# Neural-network predictions for known or invented materials (not simulated directly)

compound  space group  case  theory  remark  (+1/0) donor level above the valence band [eV]
CaB2C2  I4/mcm  germanium incorporated on the carbon sublattice (GeC)  ML-r2SCAN with HSE06 band edges  further charges may be stable  0.4